Estimates, from a fitted model

ML-estimated characteristic Debye temperature [K]
LaSb12Ir4 is 255
Al0.41Ga0.59P is 460
Ba2Ag6P5 is 223
In4S3Tm3 is 234
Ni2Mo is 457
Cu6W6C is 363
La3Ge4Au4 is 247
Mo3Pt2N is 409
Ga18Co9Si3Sn3Rh4 is 358
RbGaTe2 is 146
RbOs2Ge2 (I4/mmm, no. 139) is 205
Hf0.33Ti0.67Fe2 (P63/mmc) is 429
CdK4Sb2 (R-3m) is 148
In0.1Sn0.9 is 162
Ni0.34Pd0.51V2Se4 is 246
Os2P is 358
Sm2Zr1.3Sn0.7O7 is 495
PPt2 is 204
Ce3La4Ge6 is 233
Zr(SeO4)2 (P213, no. 198) is 377
Pt0.89Ir3AuBi12 is 153
Si2CoCeAl4 is 450
TiPt2Yb is 204
HfGa2Fe0.95Co0.05 (Pnma) is 325